compound	symmetry	functional	static k value
Ca2GaRuO6	C2	ML-r2SCAN and r2SCAN+rVV10	21.1
La2(CO3)3	I213, cubic	ML-r²SCAN	9.9
YInWO6	P-31c	ML-r²SCAN	28.0
Cs3Ca2PaSe6	Cc	ML-r2SCAN and r2SCAN+rVV10	10.8
BaGa2As2O7	R32, rhombohedral	ML-HSE06	8.7
Zr3Si4Te2Pb9O27	Fmm2	ML-r²SCAN	38.0
MgZnSb2	Pca21	ML-r2SCAN and r2SCAN+rVV10	25.0
CuTiO3	P-1, triclinic	ML-r2SCAN and HSE06	20.0
Hf7Ir(P2O7)8	P1, triclinic	ML-r²SCAN	7.2
B2MnO4	P4122, tetragonal	ML-r2SCAN+U and HSE06	8.8
Rb2NaNbS4	Fddd, orthorhombic	ML-r2SCAN and r2SCAN+rVV10	6.7
Tb5Ru2O12	C2/m, monoclinic	ML-r²SCAN	16.1
Nd3Si2Se8Br	C2/c	ML-r²SCAN	15.1
Ca2LiO4	I41/acd, tetragonal	ML-r2SCAN+U and HSE06	10.9
Ag2ZnSiSe4	Pc, monoclinic	ML-r²SCAN	9.5
NbBr3Cl	C2/m, monoclinic	ML-r2SCAN and r2SCAN+rVV10	8.0